Machine-learning estimates (not first-principles results):

BaSr2Ga in I4/mmm; ML-r²SCAN; Drude plasma frequency: 2.4 eV
HfGeF8 in C2/c, No. 15; ML-r²SCAN; electron effective mass: 1.3 m₀
amorphous Al65Y16Zr11Hf8 oxide; ML-r2SCAN with HSE06's shift (remark: a learned potential made the glass; this method failed a lab check); estimated optical gap E_opt from Tauc extrapolation: 5.7 eV
P4/nmm LaOBr(001) on F-43m ZnTe(110); ML-r2SCAN+rVV10 with HSE06 band edges; valence band lineup (film measured from the substrate): -2.4 eV
platinum ditelluride monolayer supported on niobium(110); ML-r2SCAN+rVV10 with HSE06 band edges (remark: this method failed a lab check); Schottky barrier Φn: 1.0 eV
SrCu4Ga2 in I4/mmm, No. 139; ML-r²SCAN; estimated Eg: 0.0 eV
SrNiV2S7 in P2_1/c, No. 14, 300 K; ML-r2SCAN+U; lattice thermal conductivity without isotope scattering: 1.3 W/(m K)
NHS7 (001) surface in Pnma, No. 62, from the bulk band edges; ML-r²SCAN; IP: 5.8 eV
Bi2SnTeO8 in Cm, No. 8, V_O[0] center, O-rich limit; ML-r2SCAN+U; E_f: 2.1 eV
amorphous Sn53Si19Ti14Pb14 oxide; ML-r2SCAN+rVV10 (remark: a learned potential made the glass); mass density ρm: 5.7 g/cm3
β-Ga2O3/β-Ga0.5Al1.5O3 heterostructure (substrate: β-Ga2O3(010)); an ML model of a dielectric-dependent hybrid + spin-orbit coupling (remark: this method failed a lab check); conduction band lineup (second layer measured from the first layer): 1.5 eV
Sc2B2Pt in R-3m; ML-r2SCAN, quasi-harmonic to first order; average linear CTE at room temperature (r2SCAN): 8 ppm/K
W in Im-3m, dilute Zr solute; ML-r²SCAN; solution energy referenced to the solute's elemental chemical potential: 0.1 eV
β-Ga1.75In0.25O3/β-Al0.25In0.25Ga1.5O3 heterostructure (substrate: β-Al1.25In0.5Ga0.25O3(001)); an ML model of a dielectric-dependent hybrid + spin-orbit coupling (remark: this method failed a lab check); conduction band lineup (second layer measured from the first layer): 0.2 eV
Ni6RuPt5 in Pmmm, No. 47; ML-r²SCAN; estimated Eg: 0.0 eV
Fm-3m Sn(111) on P-421m AgYTe2(100), fit 3; ML-r2SCAN+rVV10 with HSE06 band edges (remark: this method failed a lab check); Schottky barrier Φn: 0.7 eV
KHfPS5 in C2/m; ML-r2SCAN+rVV10; direction-averaged phonon thermal conductivity of the isotopically pure crystal at room temperature from the Boltzmann transport equation with r2SCAN: 0.7 W/(m K)
amorphous B0.8Ho0.2O1.5 on GaN; ML-r2SCAN with hybrid band edges (remark: a learned potential made the glass; this method failed a lab check; 4f levels left out); conduction band offset (insulator relative to the semiconductor): 3.8 eV
iron(110) on a lithium niobate (11−20) substrate; ML-r2SCAN+rVV10 (remark: this method failed a lab check); ideal work of separation: 1.8 J/m^2
glassy Se77In10As8Te5; ML-r2SCAN with HSE06's shift (remark: a learned potential made the glass; this method failed a lab check); estimated optical gap E_opt from Tauc extrapolation: 1.2 eV
Y2TmN3 in C2/m; ML-B3LYP; high-frequency dielectric constant ε∞: 8
Pnna SnWO4(010) on Imma Zn2SnO4(100) [spinel (110)]; ML-r2SCAN+rVV10 with HSE06 band edges; valence band lineup (film measured from the substrate): 1.4 eV
TaVNiB2 in Imm2, No. 44; ML-r²SCAN (remark: without LO-TO splitting); highest optical phonon frequency at Γ: 697 1/cm
La2PtO5 (310) surface in I4/m, No. 87, from the bulk band edges; ML-r²SCAN; IP: 5.0 eV